Surrogate-model predictions

ML-estimated r2SCAN+rVV10 predicts that Pt2Si (112) [I4/mmm] grown on Co2FeAl (110) [Fm-3m] has a work of separation per unit area of 4.33 J/m².
ML-estimated r2SCAN+rVV10 predicts that Ba3MgNb2O9 (0001) [P-3m1] grown on Ag2SO4 (001) [Fddd] has a work of separation per unit area of 1.05 J/m².
ML-estimated r2SCAN+rVV10 gives BeS (110) [F-43m] grown on SrCO3 (101) [Pnma] a work of separation per unit area of 0.61 J/m².
ML-estimated r2SCAN+rVV10 gives Nb2Se (001) [C2/m] grown on Nb5Si3 (110) [I4/mcm] a work of separation per unit area of 2.69 J/m².
ML-estimated r2SCAN+rVV10 predicts that YSi (010) [Cmcm] grown on Hf5Te4 (110) [I4/m] has a work of separation per unit area of 1.21 J/m².
ML-estimated r2SCAN+rVV10 predicts that InBi (001) [P4/nmm] grown on ScPt3 (111) [Pm-3m] has a work of separation per unit area of 1.85 J/m².
ML-estimated r2SCAN+rVV10 gives FePt (001) [P4/mmm] grown on MgAs4 (100) [P41212] (remark: this method failed a lab check: work of separation) a work of separation per unit area of 3.27 J/m².
ML-estimated r2SCAN+rVV10 gives TiTc (111) [Pm-3m] grown on Fe2O3 (0001) [R-3c] (remark: this method failed a lab check: work of separation) a work of separation per unit area of 3.41 J/m².
ML-estimated r2SCAN+rVV10 predicts that Ti2InN (0001) [P63/mmc] grown on MoTe2 (0001) [P63/mmc] (remark: this method failed a lab check: work of separation) has a work of separation per unit area of 1.94 J/m².
ML-estimated r2SCAN+rVV10 gives BaWO4 (001) [I41/a] grown on Ca2ZnN2 (001) [I4/mmm] a work of separation per unit area of 0.63 J/m².
ML-estimated r2SCAN+rVV10 gives P42/mmc PtS(110) on Pna21 ZnSiN2(100) a work of separation per unit area of 1.96 J/m².
ML-estimated r2SCAN+rVV10 gives Fd-3m PrPt2(110) on Fm-3m K2Te(110) (remark: this method failed a lab check: work of separation) a work of separation per unit area of 0.96 J/m².